Rough figures, taken from calculations and perturbed at random

* 4H-SiC, 1NN complex of Al on the Si sublattice with the Si_C substitutional defect: approximate HSE06 binding energy of the -1 complex 0.11 eV